Formula & Space group & Case & Functional & Remark & Result \\
\hline
Cd2 Ga1 Li1 S4(110) surface & No. 121 & - & ML-DFT-r2SCAN & - & ionization energy 6.46 eV \\
Sn(101)/phosphorene monolayer contact & - & - & ML-r²SCAN+rVV10 & - & ideal work of separation (unrelaxed) 0.45 J m-2 \\
a-Al$_{14.7}$Si$_{11.7}$Y$_{11.3}$O$_{62.3}$ & - & - & ML-DFT-r2SCAN & a learned potential made the glass & energy of formation -3.28 eV/atom \\
interface between InBi and diamond(100) & - & - & ML-r²SCAN with HSE06 band edges & this method failed a lab check & Φ$_{Bn}$ 4.45 eV \\
Te$_{2}$SO$_{7}$(010) on top of TlInSe$_{2}$(110) & - & - & ML-r²SCAN+rVV10 with HSE06 band edges & - & valence band offset ΔE$_{v}$ (positive if lower in TlInSe$_{2}$) -4.54 eV \\
Hf(0001) on CaCO3(10−14) (calcite structure) & - & - & ML-r²SCAN+rVV10 with HSE06 band edges & - & Φ$_{Bn}$ 2.46 eV \\
(TiO$_{2}$)$_{0.802}$(Ta$_{2}$O$_{5}$)$_{0.198}$ glass & - & - & ML-r²SCAN+rVV10 & a learned potential made the glass & Young modulus 108 GPa \\
Sr3Cu2O4F2 & I4/mmm & - & ML-DFT-r2SCAN & - & hole effective mass m$_{h}$* 0.50 m₀ \\
Si$_{31}$Te$_{13}$Se$_{56}$ glass (at.%) & - & - & ML-r²SCAN+D3 & a learned potential made the glass & energy of formation -0.31 eV/atom \\
Sc2In4S9 & P21/m & neutral Sc vacancy, Sc-rich & ML-r²SCAN+rVV10 & - & formation enthalpy 7.89 eV \\
Au3 Ir1 Sn4 Ti3 & No. 2 & temperature: 300 & ML-r²SCAN+rVV10 & - & lattice contribution to the thermal conductivity at 300 K (directional average, single isotope per element, r2SCAN + BTE) 3.8 W/(m·K) \\
KAgHfTe3 & P21/m & (10-1) surface & ML-r²SCAN+rVV10 & - & ionization energy 2.82 eV \\
Sn$_{6}$Ge$_{25}$Te$_{69}$ glass (at.%) & - & - & ML-r²SCAN+rVV10 & a learned potential made the glass & Young modulus 22.1 GPa \\
interface between AuSb$_{2}$ and SiGe(100) & - & - & ML-DFT-r2SCAN & - & interfacial energy γ 0.66 J m-2 \\
two-layer NiI$_{2}$ slab & - & - & ML-r²SCAN+rVV10 & this method failed a lab check & energy per unit area required to separate the layers 0.228 J m-2 \\
MoO$_{3}$(100)/LaSb(100) junction, coincidence cell 2 & - & - & ML-r²SCAN+rVV10 & this method failed a lab check & work per unit area to separate the interface into two free surfaces 1.07 J m-2 \\
Ga1 Mg3 Pd2 & No. 123 & - & ML-DFT-r2SCAN & - & estimated E$_{gap}$ 0.00 eV \\
Au3Ti on amorphous HfSiO4 & - & - & ML-DFT-r2SCAN & a learned potential made the glass & work of separation W$_{sep}$ without relaxation 1.14 J m-2 \\
interface between Yb and AlN(10$\bar{1}$0) & - & - & ML-r²SCAN with HSE06 band edges & this method failed a lab check & Φ$_{Bn}$ 2.51 eV \\
Al2 P1 Sb1 & No. 115 & - & ML-HSEsol & - & ε$_{s}$ 10.3 \\
Ru3 Si1(112) surface & No. 63 & - & an ML model of the study of adsorption in HSE06 (starting from r²SCAN+rVV10's structures) & - & sulfur adsorption energy calculated with the HSE06 hybrid functional -2.17 eV \\
β-(Al$_{0.375}$Ga$_{0.625}$)$_{2}$O$_{3}$/β-Al$_{0.75}$In$_{0.5}$Ga$_{0.75}$O$_{3}$ heterojunction, ($\bar{2}$01) orientation, at the in-plane lattice constant of β-In$_{2}$O$_{3}$ & - & - & an ML model of a dielectric-dependent hybrid + spin-orbit coupling & this method failed a lab check & valence band offset ΔE$_{v}$ (positive if lower in β-Al$_{0.75}$In$_{0.5}$Ga$_{0.75}$O$_{3}$) -0.11 eV \\
a-SiO$_{2}$/a-HfO$_{2}$ interface with Hg–Mo oxide interlayer (cation ratio 50:50) & - & - & ML-DFT-r2SCAN & a learned potential made the glass; this method failed a lab check; the HfO2 is largely crystalline & Vth change -0.660 V \\
Si$_{0.71}$La$_{0.18}$B$_{0.11}$O$_{0.742}$N$_{0.742}$ glass & - & - & ML-r²SCAN+rVV10 & a learned potential made the glass & Young modulus 117 GPa \\